Q: What does ML-r²SCAN give for HfGeVN₄ [#91]?
A: The saturation magnetisation μ_0M_s is 0.008 T.

Q: What does ML-r2SCAN+rVV10 give for amorphous Al₂₆C₇₄ (at.%, density 2.356 g/cm³) (remark: a learned potential made the glass; the potential biases the coordination)?
A: The average number of nearest neighbors per atom is 3.5.